Surrogate-model predictions for possibly hypothetical materials (not calculations).

[ML-r²SCAN] LuHgSe2(100) slab (space group No. 12): surface energy σ = 0.24 J m⁻²
[ML-r2SCAN+rVV10] Cu(111) on a TiAl-terminated antiperovskite-structured Ti3AlC(001) substrate (remark: this method failed a lab check): work of separation = 3.13 J m⁻²
[ML-r²SCAN] TiIr2Pt (space group No. 123): predicted energy gap = 0.00 eV
[ML-r2SCAN with HSE06's shift] melt-quenched amorphous Zr–W–Ta–Y–O (10.9 at.% Zr, 10 at.% W, 5.6 at.% Ta, 3 at.% Y and 70.5 at.% O) (remark: a learned potential made the glass; this method failed a lab check): predicted E_g (Tauc) = 4.28 eV
[ML-r2SCAN+rVV10] melt-quenched amorphous In–Si–Sn–Ga–O (14.3 at.% In, 11 at.% Si, 6.2 at.% Sn, 5.1 at.% Ga and 63.4 at.% O) (remark: a learned potential made the glass): mass density = 5.23 g/cm3
[ML-r2SCAN with HSE06's shift] melt-quenched amorphous TiAsS (atomic ratio Ti:As:S = 45:41:14) (remark: a learned potential made the glass; this method failed a lab check): predicted E_g (Tauc) = 2.31 eV
[ML-r2SCAN+rVV10] GeIr2O6 (space group No. 12): bulk modulus B_0 = 253 GPa
[ML-r2SCAN with HSE06's shift] melt-quenched amorphous Ta–Al–Ti–O (21.81 at.% Ta, 8.72 at.% Al, 0.62 at.% Ti and 68.85 at.% O) (remark: a learned potential made the glass; this method failed a lab check): predicted E_g (Tauc) = 4.73 eV
[ML-r²SCAN] Nb impurity in Pd at T = 550 K: intergranular segregation free energy = -0.09 eV
[ML-r²SCAN] ordered TiTa1.5Nb0.5 (space group No. 11): modulus of rigidity = 50 GPa
[ML-HSE06+D3] AsPPd2Se8 (space group No. 10): predicted energy gap = 0.04 eV
[ML-r2SCAN+rVV10] melt-quenched amorphous GeSbTeSe (atomic ratio Ge:Sb:Te:Se = 38:12:18:32) (remark: a learned potential made the glass): Young's modulus = 27.0 GPa
[ML-r²SCAN] La6Mg2Ag (space group No. 12): modulus of rigidity = 15.4 GPa
[ML-r2SCAN+rVV10] Re4PS8Br2 (space group No. 2): electron effective mass = 2.37 mₑ
[ML-r²SCAN] La4GaO3(10-16) slab (space group No. 194): work function Φ = 2.50 eV
[ML-r²SCAN] CaPtAl4Ge2 (space group No. 164): Drude plasma frequency = 3.86 eV
[ML-r2SCAN+rVV10] 1L-SnS on a W(100) electrode: unrelaxed W_sep = 4.72 J m⁻²
[ML-r2SCAN+rVV10] CuSe2(010) covered by Fe(100) (remark: this method failed a lab check): work of separation = 2.76 J m⁻²
[ML-r²SCAN] ZnCo on top of amorphous HfO2 (remark: a learned potential made the glass): rigid work of separation = 1.02 J m⁻²
[ML-r²SCAN] Nb3Cd on amorphous HfO2 (remark: a learned potential made the glass): rigid work of separation = 1.52 J m⁻²
[ML-r2SCAN+rVV10] bilayer of LaS3 (remark: this method failed a lab check): work of separation = 0.303 J m⁻²
[ML-r²SCAN] CuAgPd3F12 (space group P-1), Cu and Pd on each other's sites, charge: 0: swap energy ΔE_swap for two nearby atoms = 0.52 eV
[ML-r2SCAN with HSE06 band edges] Ca3(PSe4)2 (space group No. 166), lanthanum-for-calcium substitution, in the growth that favours it most (remark: further charges may be stable): defect formation enthalpy with the Fermi energy at midgap = 0.59 eV
[ML-r²SCAN] GaVO4 (space group No. 88): lattice contribution to the thermal conductivity at 300 K (directional average, single isotope per element, r2SCAN + BTE) = 4.6 W/(m·K)